ML estimates

At the ML-r²SCAN+rVV10 level, the Fm-3m hafnium nitride (100)/Pmna PdP₂O₆(010) interface shows a shortest nearest-neighbour distance across the interface of 2.09 Å.

According to ML-r²SCAN+rVV10, the Pnma germanium monosulfide (100)/P6₃mc cadmium bromide (0001) [4H polytype] interface has a shortest nearest-neighbour distance across the interface of 3.56 Å.

According to ML-r²SCAN+rVV10, the P6₃/mmc strontium(0001)/Cm ScAl₃N₄(010) [wurtzite (11-20)] interface has a shortest nearest-neighbour distance across the interface of 2.45 Å.

According to ML-r²SCAN+rVV10, the Fm-3m platinum(111)/Fm-3m potassium iodide (110) interface, lattice match 3 has a shortest nearest-neighbour distance across the interface of 2.75 Å.

At the ML-r²SCAN+rVV10 level, P4/nmm LaOBr(001) on P2/c InTaO4(010) shows a shortest nearest-neighbour distance across the interface of 2.95 Å.

According to ML-r²SCAN+rVV10, Fm-3m Ca(110) on Pnma Sr3SiO(100) has a shortest nearest-neighbour distance across the interface of 2.80 Å.

At the ML-r²SCAN+rVV10 level, P4/mmm TaRu(110) on Cmcm YSi(010) shows a shortest nearest-neighbour distance across the interface of 2.56 Å.

According to ML-r²SCAN+rVV10, the Pbam Ru₅Si₃(010)/R-3c gallium oxide (10-11) interface has a shortest nearest-neighbour distance across the interface of 1.73 Å.